These calculated values have been blurred a little, so none is exact.

With exchange and correlation described by approximate HSE06 (Ansatz, on a learned potential's structure, mesh ang: 24), the energy of segregation per defect for the Σ5(210) grain boundary of Ir doped interstitially with S at site 1 is about -2.2 eV.
In approximate r2SCAN (Ansatz, on a learned potential's structure, mesh ang: 32), the energy of segregation per defect associated with the S-doped Cu Σ11(113) grain boundary (substitution at the loose site) is about -0.20 eV.
Note on a Σ11(113) grain boundary in Mo with C at interstitial site 1, S at interstitial site 3 and a vacancy at the most open host site: energy of segregation per defect with approximate r2SCAN is -0.7 eV.
Result for a (10-15) grain boundary in Ru with S in hole 2, approximate r2SCAN (VASP, on a learned potential's structure, cutoff ev: 450, mesh ang: 32, semicore: True) level, energy of segregation per defect: -2.4 eV.
Our approximate r2SCAN estimate of the energy of segregation per defect for the Ru (101̄3) GB with V_Ru (loose site) is about 0.06 eV.
The approximate r2SCAN result for the energy of segregation per defect of a Σ13(510) grain boundary in Mo with C in hole 1 and C for its tight atom is -2.21 eV.
We report the approximate r2SCAN energy of segregation per defect for Mo Σ3(111) GB + O_i (site 3, 2× cell) as about -1.81 eV.
For the O-doped Cu Σ17(410) grain boundary (interstitial positions 1 and 2 both occupied), the approximate r2SCAN (VASP, on a learned potential's structure, cutoff ev: 450, mesh ang: 32) energy of segregation per defect is -0.97 eV.
The approximate r2SCAN (VASP, on a learned potential's structure, coarse mesh) functional places the energy of segregation per defect for a Σ7(123) grain boundary in Cu with C in hole 2 at about -0.32 eV.
With approximate r2SCAN, the energy of segregation per defect for a Ru (202̄3) GB with C and S co-segregated to interstice 2 and the compressed substitutional site respectively is -0.92 eV.
Note that the approximate LDA (VASP, on a learned potential's structure, mesh ang: 32) energy of segregation per defect for the N-decorated Σ11(113) boundary in Ir (interstitial position 3) is -1.1 eV.
In approximate r2SCAN (Ansatz, on a learned potential's structure, coarse mesh), the energy of segregation per defect associated with the Σ5(210) grain boundary of Cu doped interstitially with S at site 1 is -1.29 eV.
With approximate r2SCAN, the energy of segregation per defect for the Σ5(310) grain boundary of Cu doped interstitially with S at site 2 is -1.21 eV.
For the Ru grain boundary on (112̄3) with interstitial hole 2 occupied by C, the energy of segregation per defect expected from approximate r2SCAN is -1.57 eV.
Modelling Mo Σ3(111) GB + C_i (site 3, 2× cell) with approximate r2SCAN (Ansatz, on a learned potential's structure, mesh ang: 32), one finds that the energy of segregation per defect is -1.32 eV.
When the Ru grain boundary on (202̄1) with interstitial hole 1 occupied by S is treated with approximate r2SCAN (Ansatz, relaxing), the energy of segregation per defect is about -1.0 eV.
For a system consisting of a Σ = 11 (332) CSL boundary in tungsten with O inserted in void 3 and H in place of the loosely packed W atom, the approximate r2SCAN (VASP, on a learned potential's structure, coarse mesh) energy of segregation per defect is about -1.15 eV.
The energy of segregation per defect that approximate HSE06 (Ansatz, on a learned potential's structure, mesh ang: 32) assigns to the S-decorated Σ11(332) boundary in Mo (interstitial position 2) is about -2.5 eV.
